Surrogate-model predictions

Within surrogate r2SCAN+rVV10, fcc Co(111) grown on Ti$_3$AlC$_2$(0001) is found to have a work of separation of 4.85 J/m².
HfH$_2$(101) grown on Ta$_2$N(0001) was studied in surrogate r2SCAN+rVV10, where its work of separation equals 3.67 J/m².
P63/mmc Re(10-10) on P6/mmm CoSn(0001) was studied in surrogate r2SCAN+rVV10, where its work of separation equals 5.27 J/m².
BaPbO$_3$(001) grown on trigonal SiO$_2$(10-10) was studied in surrogate r2SCAN+rVV10, where its work of separation equals 2.54 J/m².
WN(0001) grown on Sc$_3$InN(110) was studied in surrogate r2SCAN+rVV10, where its work of separation equals 4.52 J/m².
Within surrogate r2SCAN+rVV10, AuZn(100) grown on ZnSb(100) (remark: this method failed a lab check: work of separation) is found to have a work of separation of 1.17 J/m².
Within surrogate r2SCAN+rVV10, Ir$_2$Si(100) grown on Si(100) (remark: this method failed a lab check: work of separation) is found to have a work of separation of 4.3 J/m².
InBi(001) grown on TiSi$_2$(010) (Cmcm) was studied in surrogate r2SCAN+rVV10, where its work of separation equals 1.28 J/m².
Within surrogate r2SCAN+rVV10, Ni(111) grown on AlGaN$_2$(010) [wurtzite (10-10)] (remark: this method failed a lab check: work of separation) is found to have a work of separation of 2.45 J/m².
TaMoN(001) grown on YB$_4$(001) was studied in surrogate r2SCAN+rVV10, where its work of separation equals 2.3 J/m².
Co$_2$MnGa(110) grown on PbTe(110) was studied in surrogate r2SCAN+rVV10 (remark: this method failed a lab check: work of separation), where its work of separation equals 1.37 J/m².
I-42m Ag2BaGeS4(001) on Fm-3m PbTe(110) was studied in surrogate r2SCAN+rVV10, where its work of separation equals 0.5 J/m².
MgSiN$_2$(010) grown on ZnO$_2$H$_2$(001) was studied in surrogate r2SCAN+rVV10, where its work of separation equals 3.11 J/m².
Im-3m V(100) on Fm-3m Xe(110) was studied in surrogate r2SCAN+rVV10 (remark: this method failed a lab check: work of separation), where its work of separation equals 0.21 J/m².
Within surrogate r2SCAN+rVV10, Bi(0001) grown on YF$_3$(101) (remark: this method failed a lab check: work of separation) is found to have a work of separation of 0.28 J/m².
P-6m2 WC(11-20) on Fm-3m InTe(111) was studied in surrogate r2SCAN+rVV10, where its work of separation equals 1.93 J/m².
Within surrogate r2SCAN+rVV10, CaS(100) grown on SnSe$_2$(0001) is found to have a work of separation of 0.34 J/m².
R-3m PdCoO2(01-12) on Fm-3m Ag(110) was studied in surrogate r2SCAN+rVV10, where its work of separation equals 1.54 J/m².
AgCd$_2$GaS$_4$(110) grown on Tm$_2$O$_2$S(0001) was studied in surrogate r2SCAN+rVV10, where its work of separation equals 0.49 J/m².
R3m RbIO3(11-20) on R-3m KDyS2(10-14) was studied in surrogate r2SCAN+rVV10, where its work of separation equals 0.51 J/m².
Ti$_2$InN(10-10) grown on Pt(100) was studied in surrogate r2SCAN+rVV10, where its work of separation equals 3.41 J/m².
Cu$_3$NbSe$_4$(100) grown on SrO$_2$(001) was studied in surrogate r2SCAN+rVV10, where its work of separation equals 0.57 J/m².
NbC(100) grown on V$_3$Sb(100) was studied in surrogate r2SCAN+rVV10, where its work of separation equals 2.87 J/m².
Si(100) grown on CaZrO$_3$(100) was studied in surrogate r2SCAN+rVV10, where its work of separation equals 1.72 J/m².